These calculated values have been blurred a little, so none is exact.

For the (+1/−1) thermodynamic transition level above the valence band edge of the (F_O–Y_La) defect complex in hexagonal La2O3 (P-3m1, No. 164), approximate HSE06 yields 5.06 eV.
As for the (C_O–Y_Al) defect complex in sapphire (Al2O3), the (0/−1) thermodynamic transition level above the valence band edge with approximate PBE0 comes out at about 4.3 eV.
With exchange and correlation described by approximate PBE0, the (0/−1) thermodynamic transition level above the valence band edge for a Va_Al center in θ-Al2O3 (C2/m, No. 12) is about 1.57 eV.
According to approximate HSE06, the (−1/−2) thermodynamic transition level above the valence band edge for an Al-on-Si substitution paired with a vanadium-on-Si substitution in 4H-SiC equals 3.29 eV.
Modelling the (P_Si–N_i) defect complex in 4H-SiC (P63mc, No. 186) with approximate HSE06, one finds that the (+1/0) thermodynamic transition level above the valence band edge is 1.6 eV.
Result for the (Ge_Al–Mg_Al) defect complex in corundum (Al2O3), approximate PBE0 level, (+1/0) thermodynamic transition level above the valence band edge: 0.8 eV.
Approximate PBE0 | a P_Si center in sinoite (Si2N2O) (remark: some electrons of P_Si(-3) may be the host's own) | (−1/−3) thermodynamic transition level above the valence band edge | about 6.5 eV
The approximate r²SCAN number for the (+1/0) thermodynamic transition level above the valence band edge of the (Ca_Al–Hf_Al) defect complex in sapphire (Al2O3) is 0.54 eV.
The short answer is that the approximate PBE0 (+3/+1) thermodynamic transition level above the valence band edge for the (W_In–O_i) defect complex in cubic In2O3 is about 1.25 eV.
Applied to the (Ge_Al–Va_N) defect complex in AlN, approximate HSE06 gives the (+2/+1) thermodynamic transition level above the valence band edge as about 3.04 eV.
